Neural-network predictions for materials that may not exist (not simulated directly):

a-Al2O3-SiO2-TiO2-B2O3 (24.7 mol% Al2O3, 21.3 mol% TiO2 and 8.7 mol% B2O3, balance SiO2) by ML-r2SCAN with HSE06's shift (remark: a learned potential made the glass; this method failed a lab check) => estimated optical band gap (Tauc) 4.5 eV
CrSi on Si(111), with segregated Sb by ML-r2SCAN with HSE06 band edges (remark: this method failed a lab check) => n-type Schottky barrier 0.3 eV
C8H8INO4S (P-1, triclinic) by ML-HSE06 => estimated band-gap energy 4.0 eV
BaAu2SnTe4 (I222, orthorhombic), barium-site vacancy by ML-DD-RSH-CAM (remark: further charges may be stable) => (-1/0) level relative to the valence band maximum 0.0 eV
KSb0.25Ta0.75O3/KNbO3 interface, (001) orientation, at the in-plane lattice constant of LSAT by an ML model of a dielectric-dependent hybrid+SOC (remark: this method failed a lab check) => valence band step from the second layer to the first layer -0.4 eV
monolayer MoSSe (Se side down) on Nb(100) by ML-r2SCAN+rVV10 => ideal work of separation (unrelaxed) 2.1 J/m²
LiCu2TaS4 (P-42m), (001) surface by ML-r²SCAN => E_vac − E_VBM 4.1 eV
Cs2NaAcH6 (Fm-3m, cubic) by ML-DD-r2SCANH with spin-orbit coupling => estimated band-gap energy 4.7 eV
TlAsO4 (Pnma), (001) surface, from the bulk band edges by ML-HSE06 => E_vac − E_VBM 9.0 eV
Nd2LaN3 (Immm, orthorhombic), (001) slab by ML-r²SCAN => electron work function 2.6 eV
Ba4SrZn5 (P4/mmm, tetragonal), (102) slab by ML-r²SCAN => electron work function 2.6 eV
CdSc2O4 (Cmcm, orthorhombic) by ML-r2SCAN+U => incompressibility 172 GPa